Estimated by a model fitted to DFT

| Formula | Space group | System | Functional | Result |
|---|---|---|---|---|
| zinc-blende GaAs | F-43m | complex of a Co_i interstitial and a Na_i interstitial | ML-estimated HSE06 | stabilization energy of the pair in Co_i(+1) + Na_i(+1) → Co_i–Na_i(+2) -0.22 eV |
| α-Al2O3 | - | first-neighbour pair formed by interstitial Mn and La on the Al sublattice | estimated HSE06 | pair binding energy (La_Al(0) + Mn_i(+3) → La_Al–Mn_i(+3)) 0.48 eV |
| bixbyite In2O3 | - | 1NN complex of substitutional Cl on the O site with S substituting for O | ML-predicted HSE06 | complex binding energy with E_F at the host's own trapped hole's level -2.03 eV |